Machine-learning estimates, not calculations

## rock-salt MgO, As_O-C_i pair
ML-predicted HSE06 results
pair binding energy (As_O(-1) + C_i(+1) → As_O–C_i(0)): 1.83 eV